{"compound": "Pd8TlTe2 (palladium thallium telluride)", "space_group": "#12", "system": "(100) slab", "method": "ML-DFT-r2SCAN", "surface energy [J/m2]": 0.84}
{"compound": "(171)-oriented intermetallic VFe14Ir surface", "space_group": "#65", "method": "ML-DFT-r2SCAN", "surface energy [J/m2]": 2.64}